compound; symmetry; system; method; result
GeY₄N₃; #194; -; ML-DFT (r2SCAN); cohesive energy E_c 5.98 eV/atom
SrHgTi2O6; Iba2; at 300 K; ML-r²SCAN+U; lattice thermal conductivity of a polycrystal with 100 nm grains 2.23 W/mK
BaPt₂As₃; #14; -; ML-DFT (r2SCAN); net spin moment 0.000 μB/atom
LaErCrInO₆; #146; -; ML-r²SCAN+U and HSE06; infrared intensity sum 8586 km/mol